Formula  Symmetry  Case  Theory  Remark  Result
shandite-type Ni3Tl2S2(0001) surface  -  -  ML-r2SCAN  -  adsorption energy of CO by r2SCAN -0.66 eV
Ta  #229  dilute solid solution of iridium  ML-r2SCAN  -  heat of solution from its element -1.91 eV
ScSe2  #12  C_i center  an ML model of the study of a defect (r2SCAN, against HSE06's band edges)  further charges may be stable  defect's formation energy in mid-gap, under the growth that favours it 3.46 eV
ScTa–a-HfO2 interface, with 4.5 O/nm² at the interface  -  -  ML-r2SCAN  a learned potential made the glass; this method failed a lab check  effective work function 3.43 eV
Cd2Bi3H3Br10  C2/c  -  ML-r2SCAN+rVV10  -  mean electron effective mass 1.28 electron masses
Sc7NdBi7IO32  #3  -  ML-HSE06  4f levels left out  estimated band gap 1.87 eV
SrPaO2N  #140  -  ML-r2SCAN  -  estimated band gap 2.28 eV
Ba3In2(HPO3)6  #148  -  ML-r2SCAN  -  mean electron effective mass 0.92 electron masses
Zn3Te2Se  Cc  -  ML-HSEsol  -  static dielectric constant 9.7
MgHfO3(11-20) surface  #148  -  ML-r2SCAN  -  surface energy 1.43 J/m²
normal spinel Li2ZnCl4  -  -  ML-r2SCAN and r2SCAN+rVV10  -  static dielectric constant 7.8
interface of Ge with Si0.78125Ge0.1875Sn0.03125, coherently strained to (001)-oriented Si  -  -  ML-HSE06 + SOC  this method failed a lab check  hole barrier from the first layer into the second 0.74 eV